All values below are estimates from a machine-learned model of what the named method would give, not calculations or measurements. Some random noise has been added.

When the Co–P complex (Co_i–P_O) in sinoite (Si2N2O) is treated with ML-hybrid DFT (HSE06), the binding energy of the complex (positive = bound) for neutral pair from neutral constituents is 4.4 eV.
Our ML-r2SCAN+rVV10 estimate of the relaxed separation energy per unit area for the Pd(111)/VB(111) (CrB type) junction incorporating carbon impurities at 9.5e14 cm⁻² (remark: this method has passed no lab check, and failed one on pairs that react) is 3.1 J m⁻².
In the case of TiN(001) (rock salt type) covered first with 4.2 boron atoms per square nanometre and then with Pd(001) (remark: this method has passed no lab check, and failed one on pairs that react), the work of adhesion (energy per area to part the interface into relaxed surfaces, leaving the impurity where the energy is lower) from ML-r2SCAN+rVV10 is 2.40 J m⁻².
Based on ML-DFT (r2SCAN), the segregation energy (minimum dopant energy over interface sites minus its energy within the semiconductor) for an interface between Ru and SiGe(001) containing carbon at an interstitial site (remark: an idealized interface) is estimated at -2.7 eV.
The short answer is that the ML-hybrid DFT (HSE06) binding energy (positive if they attract) (between neutral defects) for the O_i-S_O complex in IGZO (P2/m, No. 10, an ordered alloy) is 0.4 eV.
In ML-hybrid DFT (HSE06), the E_bind (energy cost of separating the pair) for neutral defects associated with a scandium–aluminum defect pair (Sc_i–Al_La) in hexagonal La2O3 is 2.16 eV.
The relaxed adhesion energy (work per area to split the interface, minimized over which surface keeps the impurity) that ML-r2SCAN+rVV10 assigns to the Cu(111)/Sc-terminated ScB2(0001) (aluminium diboride type) interface after the addition of nitrogen at 2.6 atoms per nm² (remark: this method has passed no lab check, and failed one on pairs that react) is 3.09 J m⁻².
System: Ni on Ge's site next to interstitial Zn in diamond-cubic Ge (Fd-3m); functional: ML-hybrid DFT (HSE06); binding energy of the complex for neutral pair from neutral constituents (> 0 is attractive): 1.8 eV.
The E_b (neutral pair from neutral constituents, isolated defects minus complex) for a silicon atom occupying a sulfur lattice site adjacent to an oxygen atom occupying a sulfur lattice site in 2H-MoS₂, according to ML-hybrid DFT (HSE06), is about 0.1 eV.
Within ML-hybrid DFT (HSE06), the interstitial trapping energy (energy before capture minus energy after, neutral charge states throughout) for the complex formed when molybdenum at an interstitial site joins a dopant-vacancy complex of composition BeV in diamond-cubic Ge (Fd-3m) comes to about 3.1 eV.
At the ML-hybrid DFT (HSE06) level, the binding energy for neutral defects (positive = bound) for a Fe interstitial paired with Ta at the Ge position in zinc blende Si0.5Ge0.5 (ordered alloy phase) is about 1.49 eV.
Here the binding energy of the complex (energy released on pairing) for neutral pair from neutral constituents for Cr on Si's site next to interstitial Hf in diamond cubic Si (Fd-3m) is given by ML-hybrid DFT (HSE06) as 2.11 eV.
